Source of all values: a machine-learned model estimating the named method's output, not calculations or measurements. Some random noise has been added.

The ML-predicted HSE06 data give the pair binding energy for one F atom in an interstitial position and Au at an interstitial site in adjacent positions in the BN (F-43m) lattice (remark: all defects neutral) as about 2.55 eV.
For reference, the ML-predicted HSE06 binding energy (separated minus paired, all defects neutral) for Si2N2O with O at an interstitial site sitting right next to H substituting for O is 3.4 eV.
Question: For Li occupying one B site with a single F atom replacing As as its nearest neighbour in BAs, what is the pair dissociation energy (energy needed to split the neutral pair into isolated neutral defects) in ML-predicted HSE06? Answer: about 4.1 eV.
Q: What is the ML-predicted HSE06 neutral-state binding energy for the 1NN complex of one Co atom in an interstitial position with Ba substituting for Sn in SnO? A: 0.4 eV.
For a defect pair in hafnon, HfSiO4 with vanadium on the Hf sublattice next to Be on the Hf sublattice, the binding energy (cost of moving the two defects far apart, all species neutral) at the ML-predicted HSE06 level of theory is 5.53 eV.
In ML-predicted HSE06, the binding energy (separated minus paired, all defects neutral) associated with the 1NN complex of the Na_Mg substitutional defect with a single Cl interstitial in rock-salt MgO is 1.1 eV.
For Mo occupying one Al site directly beside C on the N sublattice in wurtzite AlN, we find the ML-predicted HSE06 binding energy (energy released when two neutral defects form a neutral pair) to be 2.74 eV.
For the Hf_i defect and interstitial S on neighbouring sites in monoclinic HfO2, ML-predicted HSE06 gives the pair binding energy (energy of the isolated neutral defects minus that of the neutral pair) as 5.1 eV.
The value we adopt for the ML-predicted HSE06 pair binding energy (neutral charge states, negative if unbound) of a single Se atom replacing O adjacent to an interstitial Mo atom in rhombohedral LaAlO3 is 0.9 eV.
The ML-predicted HSE06 pair binding energy (energy of the isolated neutral defects minus that of the neutral pair) for one Ag atom in place of a host Ti atom and an extra Cu atom between lattice sites in adjacent positions in the rutile TiO2 lattice is about 3.1 eV.
In the case of the S_i defect in the first coordination shell of one Ru atom in an interstitial position in hafnon, HfSiO4, the defect-pair binding energy (all species neutral, positive for attraction) from ML-predicted HSE06 is 3.6 eV.
Property: binding energy (neutral pair relative to its separate neutral parts, positive if bound); system: Sr substituting for B directly beside the F_N substitutional defect in cubic BN; ML-predicted HSE06 value: 6.06 eV.
This section concerns a complex of an extra Sc atom between lattice sites and Sr on the Al sublattice at nearest-neighbour separation in wurtzite AlN, whose defect binding energy (pair and separate parts all uncharged, positive means bound) in ML-predicted HSE06 is 5.26 eV.
Evaluating the binding energy (separated minus paired, all defects neutral) for one Zn atom in place of a host Cd atom with interstitial Ti as its nearest neighbour in CdTe with ML-predicted HSE06 gives 1.1 eV.
The short answer is that the ML-predicted HSE06 defect binding energy (pair and separate parts all uncharged, positive means bound) for a single Si atom replacing O immediately neighbouring Sb on the O sublattice in rutile TiO2 is -1.4 eV.
ML-predicted HSE06 pair binding energy (neutral charge states, negative if unbound) for the 1NN complex of substitutional As on the Be site with Pd at a site normally held by Be in BeO (P63mc): 3.9 eV.
The entry for wurtzite AlN with Sb substituting for N sitting right next to an extra Ta atom between lattice sites (remark: all defects neutral) records the ML-predicted HSE06 binding energy as 1.7 eV.
